Surrogate-model predictions

When a nearest-neighbor Lu<sub>Ge</sub>–Ga<sub>O</sub> pair in alpha-quartz germanium dioxide is calculated with surrogate DFT-HSE06, the binding energy for (Ga<sub>O</sub>–Lu<sub>Ge</sub>)<sup>••••</sup> from Ga<sub>O</sub><sup>•••</sup> + Lu<sub>Ge</sub><sup>•</sup> (positive = bound) is 3.76 eV.
We ran surrogate DFT-HSE06 on a nearest-neighbor H<sub>i</sub>–Al<sub>Si</sub> pair in α-quartz silica [No. 154] and found that its binding energy for Fermi energy at the conduction band edge (positive = bound) is -0.9 eV.
When a nearest-neighbor C<sub>i</sub>–O<sub>C</sub> pair in C (carbon) [No. 227] is calculated with surrogate DFT-HSE06, the binding energy for (O<sub>C</sub>–C<sub>i</sub>)′′ from O<sub>C</sub>′ + C<sub>i</sub>′ (positive = bound) is 4.83 eV.
We ran surrogate DFT-HSE06 on a nearest-neighbor Sc<sub>Si</sub>–Re<sub>Si</sub> pair in beta-silicon nitride and found that its binding energy for (Re<sub>Si</sub>–Sc<sub>Si</sub>)′′′ from Re<sub>Si</sub>′′ + Sc<sub>Si</sub>′ (positive = bound) is -0.75 eV.
When Fe on Ga's site next to interstitial Cr in beta-Ga2O3 [C2/m] is calculated with estimated DFT-HSE06, the binding energy for (Fe<sub>Ga</sub>–Cr<sub>i</sub>)<sup>×</sup> from Fe<sub>Ga</sub>′ + Cr<sub>i</sub><sup>•</sup> (positive = bound) is 0.85 eV.
We ran ML-estimated DFT-HSE06 on a nearest-neighbor Mg<sub>Zr</sub>–C<sub>Zr</sub> pair in monoclinic zirconia and found that its binding energy for (C<sub>Zr</sub>–Mg<sub>Zr</sub>)<sup>×</sup> from C<sub>Zr</sub><sup>×</sup> + Mg<sub>Zr</sub><sup>×</sup> (positive = bound) is 1.3 eV.
When a defect pair of interstitial vanadium and a substitutional Se dopant in Si (silicon) is calculated with ML-predicted DFT-HSE06, the binding energy for (Se<sub>Si</sub>–vanadium<sub>i</sub>)<sup>•</sup> from Se<sub>Si</sub><sup>×</sup> + vanadium<sub>i</sub><sup>•</sup> (positive = bound) is 1.23 eV.
We ran ML-estimated DFT-HSE06 on a nearest-neighbor Nb<sub>Zn</sub>–In<sub>Zn</sub> pair in ZnO (zinc oxide) and found that its binding energy for neutral defects (positive = bound) is -0.4 eV.
When a nearest-neighbor Be<sub>i</sub>–Vac<sub>Se</sub> pair in 2H-tungsten diselenide is calculated with ML-predicted DFT-HSE06, the binding energy for Fermi energy at the valence band edge (positive = bound) is 0.88 eV.
When a nearest-neighbor Hf<sub>i</sub>–Y<sub>Hf</sub> pair in m-hafnium oxide is calculated with estimated DFT-HSE06, the binding energy for neutral defects (positive = bound) is 4.94 eV.
We ran ML-predicted DFT-HSE06 on a nearest-neighbor P<sub>N</sub>–Ge<sub>Al</sub> pair in AlN (aluminum nitride) and found that its binding energy for (Ge<sub>Al</sub>–P<sub>N</sub>)′ from Ge<sub>Al</sub>′ + P<sub>N</sub><sup>×</sup> (positive = bound) is 0.85 eV.
When a nearest-neighbor P<sub>C</sub>–As<sub>Si</sub> pair in zinc-blende silicon carbide is calculated with ML-estimated DFT-HSE06, the binding energy for (As<sub>Si</sub>–P<sub>C</sub>)<sup>•</sup> from As<sub>Si</sub><sup>•</sup> + P<sub>C</sub><sup>•</sup> + e⁻ (positive = bound) is -0.25 eV.